Estimates, from a fitted model

For each compound: ML-estimated melting temperature [kelvins]; ML-estimated volume per atom [Å³/atom]
tetragonal LiS4Tc (I41/a): 870 20.6
Ag2EuGeSe4: 1100 25.2
Eu2.98Nd0.02Ga5O12: 1900 12.07
VMg3: 1200 19.68
orthorhombic Te3Y2 (Fddd): 1800 33.9
Ni7W: 1600 11.32
hexagonal Ti0.2Hf0.8 (P63/mmc): 2000 21.5
Ge2Pd: 900 16.96
In2Rb2S6Si: 1100 27.5
Al0.57In0.43P: 1600 22.5
hexagonal AgSi (P63/mmc): 940 17.44
Si4W3: 2300 13.71
Au8B9Ho26: 1400 22.4
Re3S7Br7: 650 25.8
Co3O8Sb3Ti2: 1400 13.56
Bi3Ca5: 1600 32.2
AlTe2Tl: 1100 30.8
Zn2SnS4: 1200 22.3
Ni2PbZr: 1600 15.86
ZnGeSb2: 770 28.1
DyAgO2: 2100 16.45
CdCeRbSe3: 1400 31.3
Cd26Ni8In9: 790 20.5
AsCl5: 250 28.9